# Estimates from a network trained on simulations for materials that may not exist (not calculations)

Sr6Te3SeO2 (space group C2/m, No. 12), at a temperature of 300 K by ML-r2SCAN+rVV10 -> phonon thermal conductivity of the isotopically pure crystal 2.48 W/(m·K)
Ba3Sc2IrO9 (space group P-3m1, No. 164) by ML-HSE06 -> high-frequency relative permittivity 5.43
Sn (space group I41/amd, No. 141), dilute-limit Zr incorporation by ML-r²SCAN -> dissolution energy from the elemental solute 0.24 eV
interface between AgMg (110) and Al2O3 (100) (β-gallia type) by ML-r2SCAN+rVV10 with HSE06 band edges -> Φ_Bn 1.91 eV
Be5Au/BP (110) by ML-r²SCAN -> specific interfacial energy 1.43 J m-2
Na3LiTi2O6 (space group C2/m, No. 12) by ML-HSE06 -> high-frequency relative permittivity 3.72
junction between GaAs1−xPx (x = 0.375) and Si1−xGex (x = 0.46875) grown on Ge(110) by ML-HSE06 with spin–orbit coupling (remark: this method failed a lab check) -> conduction band step from the first layer to the second layer -0.28 eV
non-crystalline Co52Ta20Ni17Sr11 (at.%) by ML-r²SCAN (remark: a learned potential made the glass) -> gravimetric density 9.53 g/cm3
Na3Zn2Al3Se8 (space group P-4, No. 81) by ML-r²SCAN -> B_0 39.0 GPa
Rb4Li2Fe2O5 (space group P-31m, No. 162) by ML-r2SCAN+U (remark: without LO-TO splitting) -> maximum zone-center phonon frequency (no LO-TO splitting) 716 cm^-1
junction between β-AlInxGa1−xO3 (x = 0.5) and β-(InxGa1−x)2O3 (x = 0.125) grown on β-AlGaO3(−201) by an ML model of a dielectric-dependent hybrid with spin–orbit coupling (remark: this method failed a lab check) -> conduction band step from the first layer to the second layer -0.29 eV
SrTiO3 (space group P4mm, No. 99), O vacancy hopping, ion charge: -2, path: the easiest by ML-r2SCAN on a learned potential's paths -> migration energy 0.49 eV
Co2LiO2(BO3) (space group P4/mcc, No. 124) by ML-r2SCAN+U -> predicted band gap E_g 1.18 eV
junction between Al0.75Ga0.25As0.1875P0.8125 and In0.125Ga0.875As0.25P0.75 grown on InAs(001) by ML-HSE06 with spin–orbit coupling (remark: this method failed a lab check) -> conduction band step from the first layer to the second layer -0.05 eV
SrGaMoO5 (space group C2/c, No. 15) by ML-r2SCAN+U (remark: without LO-TO splitting) -> maximum zone-center phonon frequency (no LO-TO splitting) 830 cm^-1
junction between CdxMg1−xS (x = 0.3125) and GaAs grown on GaAs(110) by ML-HSE06 with spin–orbit coupling (remark: this method failed a lab check) -> conduction band step from the first layer to the second layer -0.10 eV
a-Sn0.5Si0.5O1.45N0.36–4H-SiC interface by ML-r2SCAN with hybrid band edges (remark: a learned potential made the glass; this method failed a lab check) -> conduction-band offset ΔE_c (insulator relative to the semiconductor) -0.28 eV
TaTi2GaCo10B4 (space group Fm-3m, No. 225) by ML-r²SCAN -> predicted band gap E_g 0.00 eV
Sr4AgIn12 (space group Im-3m, No. 229) by ML-r²SCAN -> predicted band gap E_g 0.00 eV
La2IrTa3O12 (space group P-31m, No. 162), F in an interstitial position by an ML model of the study of a defect (r2SCAN, against HSE06's band edges) (remark: further charges may be stable) -> defect formation enthalpy at mid-gap E_F under the growth conditions most favourable to the defect 0.12 eV
Sc3IrGa3Ge2 (space group P-62m), (21-30) surface by ML-r²SCAN -> meta-GGA (r2SCAN) adsorption energy for *O -2.10 eV
La2WIr3 (space group R-3m) by ML-r²SCAN -> predicted band gap E_g 0.00 eV
YSn3/H-terminated diamond (100) by ML-r²SCAN -> specific interfacial energy 0.70 J m-2
Mg3Co3Ga (100) (space group Cmmm, No. 65) by ML-LDA -> surface formation energy 1.39 J m-2
FeScWO6 (space group P42nm, No. 102) by ML-r2SCAN+U -> effective mass of electrons 4.6 m0
RhIn (space group P63/mmc), In and Rh on each other's sites, charge: 0 by ML-r²SCAN -> formation energy of a pair of neighbouring anti-site defects 2.43 eV
AuFeTeO6 (10-10) (space group P-31c, No. 163) by ML-r2SCAN+U -> ionisation energy 6.93 eV
W on 6H-SiC(000-1) by ML-r²SCAN -> specific interfacial energy 2.46 J m-2
amorphous Al58Sc23Si11Sr8 oxide by ML-r²SCAN (remark: a learned potential made the glass) -> energy of formation -3.26 eV/atom
TaTi2Mn3Ru6C6 (space group Imma), (110) surface by ML-r²SCAN -> surface formation energy 1.99 J m-2
P42/mnm MoO2(100) on Fm-3m CaF2(111) by ML-r2SCAN+rVV10 with HSE06 band edges (remark: this method failed a lab check) -> Φ_Bn 4.29 eV
Ru3C2O (space group C2/m, No. 12) by ML-r2SCAN, from the Fermi surface -> average Drude plasma frequency 3.75 eV